Estimates from a network trained on simulations for materials that may not exist (not first-principles results):

Calculations on Sr3YSn12 (space group P4/mmm) with ML-r2SCAN yield a stiffness coefficient c<sub>44</sub> of 31.5 GPa. With ML-r2SCAN, we obtain for Sr<sub>2</sub>Pd<sub>2</sub>In (space group #15) a stiffness coefficient c<sub>44</sub> of 23.6 GPa. With ML-r2SCAN, we obtain for MgZn<sub>11</sub>Cu<sub>3</sub>Ni<sub>21</sub> (space group #148) a stiffness coefficient c<sub>44</sub> of 74.4 GPa. Calculations on BaZnGa (space group #186) with ML-r2SCAN yield a stiffness coefficient c<sub>44</sub> of 13.5 GPa. With ML-r2SCAN, we obtain for Si7S10 (space group R32) a stiffness coefficient c<sub>44</sub> of 10.5 GPa. Calculations on Sc<sub>2</sub>InNi<sub>3</sub>Si<sub>4</sub> (space group #115) with ML-r2SCAN yield a stiffness coefficient c<sub>44</sub> of 69.9 GPa. Calculations on Sc<sub>2</sub>Ta<sub>5</sub>Re<sub>2</sub>BC<sub>6</sub> (space group #164) with ML-r²SCAN+rVV10 yield a stiffness coefficient c<sub>44</sub> of 170.5 GPa. With ML-r2SCAN, we obtain for MnNi<sub>4</sub>Au (space group #216) a stiffness coefficient c<sub>44</sub> of 92.7 GPa.